Machine-learning estimates, not calculations

We ran ML-r2SCAN+rVV10 on I4/mmm La2BiO2(103) on I4/mcm TiSb2(101) and found that its work of separation is 1.13 J m⁻².
When rhombohedral LiRhO₂(0001) on a cubic CeO₂(110) substrate is calculated with ML-r2SCAN+rVV10, the work of separation is 1.64 J m⁻².
We ran ML-r2SCAN+rVV10 on body-centered cubic Li(110) on a NiAs-type RhTe(101̄0) substrate and found that its work of separation is 1.97 J m⁻².
We ran ML-r2SCAN+rVV10 on rhombohedral LiPb(101̄1) on a cubic VN(100) substrate and found that its work of separation is 1.18 J m⁻².